* TiN(001) bonded to baddeleyite-type ZrO2(−111): ML-r2SCAN+rVV10 (remark: this method failed a lab check) work of separation (WoS) 1.24 J/m²
* Ca(001) on AlN(11−20) (wurtzite structure): ML-r2SCAN+rVV10 (remark: this method failed a lab check) work of separation (WoS) 1.31 J/m²
* Cu(001) bonded to Ti2N(111): ML-r2SCAN+rVV10 (remark: this method failed a lab check) work of separation (WoS) 2.86 J/m²
* Bi(0001) bonded to IrO2(100): ML-r2SCAN+rVV10 (remark: this method failed a lab check) work of separation (WoS) 1.43 J/m²
* Ag(111) bonded to Ti-terminated TiB2(0001): ML-r2SCAN+rVV10 (remark: this method failed a lab check) work of separation (WoS) 3.38 J/m²
* CoAl(110) bonded to NbC(110): ML-r2SCAN+rVV10 (remark: this method failed a lab check) work of separation (WoS) 3.86 J/m²
* Mo(110) on PtSi(210) (MnP structure): ML-r2SCAN+rVV10 (remark: this method failed a lab check) work of separation (WoS) 3.75 J/m²
* Au(001) bonded to Ca-terminated CaSnO3(010): ML-r2SCAN+rVV10 (remark: this method failed a lab check) work of separation (WoS) 0.85 J/m²
* Au(001) bonded to Ga-terminated Ti2GaC(0001): ML-r2SCAN+rVV10 (remark: this method failed a lab check) work of separation (WoS) 2.76 J/m²
* Pb(001) bonded to Ta-terminated tungsten carbide-type TaN(0001): ML-r2SCAN+rVV10 (remark: this method failed a lab check) work of separation (WoS) 2.75 J/m²
* CuPd(110) bonded to PbO(001): ML-r2SCAN+rVV10 (remark: this method failed a lab check) work of separation (WoS) 1.07 J/m²
* Al(111) bonded to MgSiN2(100): ML-r2SCAN+rVV10 (remark: this method failed a lab check) work of separation (WoS) 1.96 J/m²
* Ni(111) bonded to Ta-terminated Ta2B(001): ML-r2SCAN+rVV10 (remark: this method failed a lab check) work of separation (WoS) 5.38 J/m²
* K(110) bonded to K-terminated KMgF3(001): ML-r2SCAN+rVV10 (remark: this method failed a lab check) work of separation (WoS) 0.19 J/m²
* Fe(110) on BaO(001) (rock salt structure): ML-r2SCAN+rVV10 (remark: this method failed a lab check) work of separation (WoS) 1.09 J/m²
* Ir(001) on BAs(110) (zinc blende structure): ML-r2SCAN+rVV10 (remark: this method failed a lab check) work of separation (WoS) 3.52 J/m²
* NiAl(110) bonded to quartz-type GeO2(0001): ML-r2SCAN+rVV10 (remark: this method failed a lab check) work of separation (WoS) 0.36 J/m²
* Ca(001) bonded to KBr(110): ML-r2SCAN+rVV10 (remark: this method failed a lab check) work of separation (WoS) 0.31 J/m²
* CuPd(110) bonded to Pt-terminated PtCoO2(0001): ML-r2SCAN+rVV10 (remark: this method failed a lab check) work of separation (WoS) 4.85 J/m²
* Cu(111) on TiAl-ended Ti3AlN(001) (antiperovskite structure): ML-r2SCAN+rVV10 (remark: this method failed a lab check) work of separation (WoS) 3.22 J/m²
* RuAl(110) bonded to SrSnO3(001): ML-r2SCAN+rVV10 (remark: this method failed a lab check) work of separation (WoS) 2.27 J/m²
* Sn(100) bonded to Al2SiO5(001): ML-r2SCAN+rVV10 (remark: this method failed a lab check) work of separation (WoS) 0.55 J/m²
* Sr(111) bonded to TaB(111): ML-r2SCAN+rVV10 (remark: this method failed a lab check) work of separation (WoS) 2.01 J/m²
* Tl(0001) bonded to InTaO4(010): ML-r2SCAN+rVV10 (remark: this method failed a lab check) work of separation (WoS) 0.74 J/m²